Estimated by a model fitted to DFT

Crystal, Method, Remark, Work of separation [J/m²]
sodium pentasulfide (110) [Pnma] with a tin (100) [I41/amd] overlayer, ML-predicted r2SCAN+rVV10, this method failed a lab check: work of separation, 0.4
scandium monogermanide (111) [Cmcm] with a manganese antimonide (10-10) [P63/mmc] overlayer, ML-predicted r2SCAN+rVV10, -, 1.56
Nb4AlC3 (0001) [P63/mmc] with a Ta5N6 (0001) [P63/mcm] overlayer, ML-predicted r2SCAN+rVV10, -, 2.63
R-3m PtCoO2(01-12) on F-43m BP(111)A, ML-predicted r2SCAN+rVV10, this method failed a lab check: work of separation, 2.27